At the ML-r2SCAN with hybrid band edges level, amorphous Hf0.6In0.4O1.54N0.17 on GaN (remark: a learned potential made the glass; this method failed a lab check) shows a conduction band offset (Hf$_{0.6}$In$_{0.4}$O$_{1.54}$N$_{0.17}$ relative to GaN) of 0.1 eV.

At the ML-HSE06 level, MnCr$_2$S$_4$ (Fd$\bar{3}$m, cubic) shows an optical dielectric constant of 7.3.

According to ML-r2SCAN+rVV10, cubic LiF(100) on top of orthorhombic NiSi(111) (remark: this method failed a lab check) has a work per unit area to separate the interface into two free surfaces of 0.6 J m⁻².

At the ML-r2SCAN+rVV10 level, amorphous (ZnO)$_{0.629}$(HfO$_2$)$_{0.247}$(In$_2$O$_3$)$_{0.124}$ (remark: a learned potential made the glass) shows a density (d) of 7.0 g/cc.

According to ML-r²SCAN, Nd4O4S3 (Amm2) has a shear modulus μ of 41 GPa.

At the ML-r²SCAN level, KScO$_2$ (P6$_3$/mmc, hexagonal) shows a compression modulus of 110 GPa.

At the ML model of a dielectric-dependent hybrid + SOC level, the β-AlGa$_{0.75}$In$_{0.25}$O$_3$–β-Al$_{0.5}$In$_{0.25}$Ga$_{1.25}$O$_3$ heterointerface, pseudomorphic on β-Ga$_2$O$_3$(010) (remark: this method failed a lab check) shows a VBO (β-AlIn$_{0.25}$Ga$_{0.75}$O$_3$ − β-Al$_{0.5}$In$_{0.25}$Ga$_{1.25}$O$_3$) of -0.2 eV.

According to ML-r2SCAN+rVV10 with HSE06 band edges, the cubic LiF(100)/orthorhombic RbO(011) heterojunction, coincidence cell 2 has a VBO (LiF − RbO) of -6.7 eV.

At the ML-r2SCAN+rVV10 with HSE06 band edges level, Au(001) on MgF2(101) (rutile structure) shows a Schottky barrier height for electrons of 3.8 eV.

According to ML-r²SCAN, Ca2MnGa3 (P63/mmc) has a compression modulus of 57 GPa.

At the ML-HSE06 level, amorphous Si$_{0.5}$Ta$_{0.43}$Ti$_{0.07}$O$_{1.899}$N$_{0.211}$ (remark: a learned potential made the glass) shows a predicted E$_{gap}$ (incl. tail states) of 3.9 eV.

At the ML-r²SCAN level, Nb$_2$TeO$_8$ (C2/m, monoclinic) shows a ΔE$_f$ of -2.1 eV per atom.

At the ML-HSE06 level, amorphous Ge$_{40}$Se$_{43}$S$_{17}$ (remark: a learned potential made the glass) shows a predicted band gap excluding tail states of 2.2 eV.

At the ML-r²SCAN level, the (010) surface of LiBaBS3 (P21/c) shows a surface energy γ of 0.4 J m⁻².

At the ML-r2SCAN+rVV10 with HSE06 band edges level, a cubic TbMg(100)/orthorhombic Ag$_2$SO$_4$(011) Schottky contact (remark: this method failed a lab check; 4f levels left out) shows a Schottky barrier height for electrons of 0.4 eV.

At the ML-optB86b-vdW level, Sc$_6$InGaS$_9$ (P3m1, trigonal) shows a ΔE$_f$ of -1.8 eV per atom.